Machine-learning estimates, not calculations

According to estimated r2SCAN, migration of interstitial boron in WSe2 (P63/mmc) (bulk 2H, charge +1) has a long-range migration barrier of 1.13 eV.
According to ML-predicted r2SCAN, C_Mg bound to a nearest-neighbour Mg vacancy carrying total charge -2 in MgO (rock-salt) has an energy barrier for diffusion (excluding formation) of 2.35 eV.
At the ML-estimated r2SCAN level, N migration by the vacancy mechanism in SiC (F-43m) (3C, on Si's site, paired with a vacancy of Si, charge +1) shows an activation energy for migration of 6.68 eV.
According to ML-r2SCAN, S_Si with a neighbouring V_Si in CoSi2 (Fm-3m) (fluorite-type) has a hopping barrier for long-range diffusion of 2.07 eV.
At the ML-predicted r2SCAN level, the 0 state of P(i) in SiGe, ordered as zinc blende (the real alloy is random) shows a kinetic barrier to long-range diffusion of 0.68 eV.
At the ML-HSE06 level, interstitial Nb diffusion in CdTe (F-43m) (zinc-blende, charge +1) shows a migration energy of 1.01 eV.
At the estimated r2SCAN level, interstitially diffusing Te with charge 0 in InGaZnO4 (ordered crystalline) shows a rate-limiting migration barrier of 0.62 eV.
According to ML-predicted HSE06, Cd(Hf) diffusing via V(Hf) in charge state -6 in monoclinic HfO2 has a rate-limiting migration barrier of 2.49 eV.
At the surrogate r2SCAN level, Ge atom at an interstitial site in charge state +4 in GaP (F-43m) (zinc-blende) shows a migration barrier of 1.93 eV.
At the ML-r2SCAN level, Sb interstitial in charge state 0 in zinc-blende ZnTe shows an energy barrier for diffusion (excluding formation) of 0.58 eV.
According to estimated HSE06, the 0 state of the interstitial Sn atom in Cu2O (cuprite) has a hopping barrier for long-range diffusion of 0.55 eV.
According to estimated r2SCAN, the 0 state of Ge on interstitial sites in wurtzite BeO has a hopping barrier for long-range diffusion of 0.92 eV.